Calculated results with some random noise added

Compound  Space group  System  Functional  Remark  Result
h-BN  P6$_{3}$/mmc  Be$_{B}$-Mg$_{B}$ pair  approximate HSE06  Be_B–Mg_B(0) has rearranged away from the named sites  pair binding energy ((Be$_{B}$-Mg$_{B}$)$^{0}$ formed from Be$_{B}^{1-}$ + Mg$_{B}^{1+}$, positive = bound) 1.96 eV
α-Al$_{2}$O$_{3}$  R-3c  C$_{O}$-H$_{i}$ pair  approximate HSE06  C_O–H_i(+7) may not be converged; C_O(+6) may not be converged  pair binding energy ((C$_{O}$-H$_{i}$)$^{7+}$ formed from C$_{O}^{6+}$ + H$_{i}^{1+}$, positive = bound) -2.17 eV
wurtzite AlN  P63mc  Be on Al's site next to S on N's site  approximate HSE06  -  pair binding energy (E$_{F}$ at midgap, positive = bound) 1.09 eV
4H-SiC  P6$_{3}$mc  Al$_{Si}$-Sc$_{Si}$ pair  approximate HSE06  -  pair binding energy (E$_{F}$ at the CBM, positive = bound) -0.51 eV